Neural-network predictions (not calculations)

ML-DFT (r2SCAN) run on Hf₄Ga₆Cu₆AgAu₆ (space group Cm, monoclinic) finished: product of resistivity and electron mean free path along the most favourable axis = 16.4 ×10⁻¹⁶ Ω m²
ML-DFT (r2SCAN) run on Ag₄Pt₈Si (space group Pmm2, orthorhombic) finished: product of resistivity and electron mean free path along the most favourable axis = 10.2 ×10⁻¹⁶ Ω m²